Machine-learning estimates, not calculations

zinc-blende InP, nearest-neighbor pair of Sn at an In site and an As atom occupying a P site by ML-estimated HSE06 -> complex binding energy, As_P(0) + Sn_In(+1) → As_P–Sn_In(+1) 0.03 eV
beta-Ga2O3 in C2/m, vacancy of Ga next to interstitial Cu by estimated HSE06 -> binding energy associated with v_Ga(-1) + Cu_i(+1) → v_Ga–Cu_i(0) 3.69 eV